Estimated by a model fitted to DFT

Compound	Theory	Remark	Result
P4/nmm PrOBr(001) on P4mm BaTiO3(110)	estimated r2SCAN+rVV10	-	work per unit area to separate the interface into two free surfaces 0.57 J/m²
F-43m SiGe(110) grown on P4mm BaTiO3(100)	estimated r2SCAN+rVV10	-	work per unit area to separate the interface into two free surfaces 1.07 J/m²
Pm-3n V3Sn(111) grown on Im-3m Li(100)	estimated r2SCAN+rVV10	-	work per unit area to separate the interface into two free surfaces 1.89 J/m²
P-3m1 La2O3(0001) on F-43m BeS(111)B	estimated r2SCAN+rVV10	-	work per unit area to separate the interface into two free surfaces 1.53 J/m²
P63/mmc BN(0001) grown on Pnnm InS(010)	estimated r2SCAN+rVV10	-	work per unit area to separate the interface into two free surfaces 0.23 J/m²
P-43m Cu3TaTe4(100) grown on P-4m2 InGaAs2(001) [zincblende (100)]	estimated r2SCAN+rVV10	-	work per unit area to separate the interface into two free surfaces 0.87 J/m²
Cmce Ga(100) grown on Pm-3m TiRu(111)	estimated r2SCAN+rVV10	-	work per unit area to separate the interface into two free surfaces 4.19 J/m²
P63/mmc Ti2AlN(0001) on Pm-3m YPt3(111)	estimated r2SCAN+rVV10	-	work per unit area to separate the interface into two free surfaces 5.31 J/m²
P63/mmc Mg(0001) grown on Pm-3m CoAl(110)	estimated r2SCAN+rVV10	-	work per unit area to separate the interface into two free surfaces 2.33 J/m²
I4/mcm W5Si3(101) grown on Pm-3m ScRh3(111)	estimated r2SCAN+rVV10	-	work per unit area to separate the interface into two free surfaces 4.84 J/m²
P42/mnm CrO2(110) grown on P-6m2 MoP(10-11)	estimated r2SCAN+rVV10	-	work per unit area to separate the interface into two free surfaces 2.42 J/m²
I4/mmm Pa(110) on P6/mmm BaAg5(0001)	estimated r2SCAN+rVV10	-	work per unit area to separate the interface into two free surfaces 2.49 J/m²
In(101) on AlF3(10−10) (rhombohedral trifluoride structure)	estimated r2SCAN+rVV10	this method failed a lab check: a work of adhesion's change between two substrates	reversible work per unit area to separate the interface into two free surfaces 0.2 J/m²
Pm-3m ThTe(110) on F-43m CdSe(110)	estimated r2SCAN+rVV10	this method failed a lab check: work of separation	work per unit area to separate the interface into two free surfaces 1.05 J/m²
P6/mmm YCu5(0001) grown on Pnma LaAsTe(101)	estimated r2SCAN+rVV10	this method failed a lab check: work of separation	work per unit area to separate the interface into two free surfaces 1.54 J/m²
P42/mnm Ti2N(110) on P-62m NaO(0001)	estimated r2SCAN+rVV10	this method failed a lab check: work of separation	work per unit area to separate the interface into two free surfaces 2.49 J/m²
Co(0001)/Si-ended W5Si3(110)	estimated r2SCAN+rVV10	this method has passed no lab check, and failed one on pairs that react	reversible work per unit area to separate the interface into two free surfaces 4.2 J/m²
Pm-3m CuAu3(111) on P-3m1 HfSe2(0001)	estimated r2SCAN+rVV10	this method failed a lab check: work of separation	work per unit area to separate the interface into two free surfaces 0.65 J/m²
Fm-3m Rh2P(110) grown on Pnma NaMgF3(010)	estimated r2SCAN+rVV10	this method failed a lab check: work of separation	work per unit area to separate the interface into two free surfaces 0.5 J/m²
Fm-3m AcH2(111) grown on P-3m1 ZrTe2(0001)	estimated r2SCAN+rVV10	-	work per unit area to separate the interface into two free surfaces 1.52 J/m²
P63/m Nb3S4(10-10) grown on Pm-3m YPd3(110)	estimated r2SCAN+rVV10	-	work per unit area to separate the interface into two free surfaces 2.01 J/m²
Pm-3m ZrIr3(100) grown on Im-3m K(111)	estimated r2SCAN+rVV10	-	work per unit area to separate the interface into two free surfaces 1.6 J/m²
Im-3m Ta(110) on P63mc Ru7B3(11-20)	estimated r2SCAN+rVV10	-	work per unit area to separate the interface into two free surfaces 6.28 J/m²
Pnnm OsP2(001) grown on I41/amd TiO2(101)	estimated r2SCAN+rVV10	-	work per unit area to separate the interface into two free surfaces 1.15 J/m²
C2/m BiSe2(10-1) grown on Pnnm CaBr2(010)	estimated r2SCAN+rVV10	-	work per unit area to separate the interface into two free surfaces 0.57 J/m²
I4/mcm CuAl2(101) grown on Pm-3m TiIr3(111)	estimated r2SCAN+rVV10	-	work per unit area to separate the interface into two free surfaces 4.36 J/m²
Pb(111)/ZrN(001)	estimated r2SCAN+rVV10	this method has passed no lab check, and failed one on pairs that react	reversible work per unit area to separate the interface into two free surfaces 1.22 J/m²
P63/mcm Mn5Ge3(10-10) grown on I4/mmm Sr4As2O(001)	estimated r2SCAN+rVV10	this method failed a lab check: work of separation	work per unit area to separate the interface into two free surfaces 0.88 J/m²
P-3m1 SnSe2(0001) grown on R-3m AgScO2(0001)	estimated r2SCAN+rVV10	-	work per unit area to separate the interface into two free surfaces 0.93 J/m²
Fm-3m TbAs(100) grown on Pm-3m HoTl(100)	estimated r2SCAN+rVV10	-	work per unit area to separate the interface into two free surfaces 2.04 J/m²
Pm-3m LaPd3(110) grown on I4/mcm Ta2B(001)	estimated r2SCAN+rVV10	-	work per unit area to separate the interface into two free surfaces 4.01 J/m²
Pm-3m RbGeI3(100) grown on I4/mmm Sr2TiO4(001)	estimated r2SCAN+rVV10	-	work per unit area to separate the interface into two free surfaces 0.41 J/m²